| Compound | Symmetry | Case | Functional | Mean of the two principal surface stresses (tension positive) [N/m] |
|---|---|---|---|---|
| (0001)-oriented Cs2NaGdHF5 surface | P3m1, trigonal | - | ML-r²SCAN | -0.1 |
| CrFe3S6 | R-3 | (3-1-21) surface | ML-r²SCAN | 0.3 |
| LaPd5Ge2 | P4/m | (100) surface | ML-r²SCAN | 1.0 |
| (100)-oriented BaLiNi4Bi2H5O6 surface | C2/c, monoclinic | - | ML-r²SCAN+rVV10 | 0.3 |
| indium copper oxide (In2Cu3O8) | P2_1/c, monoclinic | (100)-oriented surface | ML-r²SCAN | 0.1 |
| (101)-oriented Pu2N2Te surface | I4/mmm, tetragonal | - | ML-r²SCAN | 0.2 |
| Hf3Cu intermetallic | Cmcm, orthorhombic | (001)-oriented surface | ML-r²SCAN | 1.5 |
| (010)-oriented As3Ba2ScTe6 surface | C2/m, monoclinic | - | ML-r²SCAN+rVV10 | 0.3 |
| Ce2S3 (cerium sesquisulfide) | P-3m1, trigonal | (0001)-oriented surface | ML-r²SCAN+rVV10 | 1.5 |
| (10-1)-oriented Yb2GeSe4 surface | P2_1/m, monoclinic | - | ML-r²SCAN+rVV10 | 0.5 |
| ZnRe2O8 (zinc perrhenate) | C2/m, monoclinic | (110)-oriented surface | ML-r²SCAN+U+rVV10 | 0.1 |
| Rh6IrCu intermetallic | P4/mmm, tetragonal | (100)-oriented surface | ML-r²SCAN | 2.4 |
| SnMo3 | Cmcm | (010) surface | ML-r²SCAN | 2.9 |
| calcium cerium phosphide (CaCeP2) | I4_1/amd, tetragonal | (001)-oriented surface | ML-r²SCAN | 0.9 |
| Sr2V2O7 (strontium pyrovanadate) | C2/m, monoclinic | (110)-oriented surface | ML-r²SCAN | 0.9 |
| (201)-oriented NiN2O6 surface | Cmm2, orthorhombic | - | ML-r²SCAN+U | 0.2 |
| InY3S6 | P21/m | (001) surface | ML-r²SCAN | 0.2 |
| iron rhodium sulfide (Fe3RhS6) | R-3, rhombohedral | (10-10)-oriented surface | ML-r²SCAN | -0.1 |
| (103)-oriented PrOF surface | P4/nmm, tetragonal | - | ML-r²SCAN | 1.4 |
| Bi2InSe2BrCl4 | P-1 | (010) surface | ML-r²SCAN+rVV10 | 0.1 |
| SrAg11 | I41/amd | (001) surface | ML-r²SCAN | 0.6 |
| Pr5Ir6In11 intermetallic | P2_1/c, monoclinic | (20-1)-oriented surface | ML-r²SCAN | 1.4 |
| NaRu2 intermetallic | P6_3/mmc, hexagonal | (10-11)-oriented surface | ML-r²SCAN | 1.7 |
| nickel radium fluoride (NiRaF2) | R-3m, rhombohedral | (01-111)-oriented surface | ML-r²SCAN+rVV10 | 0.3 |
| zinc vanadium nitride (Zn2VN3) | C2/c, monoclinic | (110)-oriented surface | ML-r²SCAN | -0.3 |
| strontium zinc bismuth arsenide (Sr2ZnBiAs) | P2_1/m, monoclinic | (10-1)-oriented surface | ML-r²SCAN+rVV10 | 0.2 |
| platinum gold telluride (Pt3Au3Te8) | R-3m, rhombohedral | (10-14)-oriented surface | ML-r²SCAN | 0.7 |
| (01-1)-oriented Sr6LiLa2Ir3C4 surface | P1, triclinic | - | ML-r²SCAN | 0.4 |
| Be4Ni5 intermetallic | P6_3/mmc, hexagonal | (10-10)-oriented surface | ML-r²SCAN | 2.2 |
| YAu2 | I4/mmm | (001) surface | ML-r²SCAN | 1.3 |
| Ti3N4 (titanium(IV) nitride) | I-43d, cubic | (100)-oriented surface | ML-r²SCAN | 1.2 |
| yttrium palladium phosphide (Y2Pd3P3) | C2/m, monoclinic | (010)-oriented surface | ML-r²SCAN | 1.1 |